Approximate values from a learned model for real and hypothetical materials (not simulated directly)

At the ML-r2SCAN and r2SCAN+rVV10 level, Lu(OH)$_{2}$Cl (space group P2$_{1}$/m) shows a refractive index anisotropy (Δn) of 0.07.
At the ML-HSE06 hybrid DFT level, CaTiO$_{3}$ (space group Pnma) shows a refractive index anisotropy (Δn) of 0.01.